Estimated by a model fitted to DFT

Crystal; Functional; Remark; Result
tetragonal ZnSnAs2(110)/rock-salt LiI(110); ML-r2SCAN+rVV10; -; work of separation (WoS) 0.59 J/m2
Pm-3m HoMg(110) on Fm-3m ScS(100); ML-r2SCAN+rVV10; -; work of separation (WoS) 1.37 J/m2
Pd(001)–CaTiO3(001) interface; ML-r2SCAN+rVV10; this method failed a lab check: a work of adhesion's change between two substrates; interfacial cleavage energy 1.19 J/m2
cubic PbTe(110)/tetragonal Cu2ZnGeS4(110); ML-r2SCAN+rVV10; -; work of separation (WoS) 0.48 J/m2
Pnma Ru2Si(010) on Fm-3m HfB12(110); ML-r2SCAN+rVV10; -; work of separation (WoS) 4.89 J/m2
bcc Mo(110)/cubic NiAl(111); ML-r2SCAN+rVV10; -; work of separation (WoS) 4.28 J/m2
Ta(110)–WO3(001) interface; ML-r2SCAN+rVV10; this method failed a lab check: a work of adhesion's change between two substrates; interfacial cleavage energy 2.87 J/m2
monoclinic TiO(20-1)/hexagonal Zr(10-10); ML-r2SCAN+rVV10; -; work of separation (WoS) 2.7 J/m2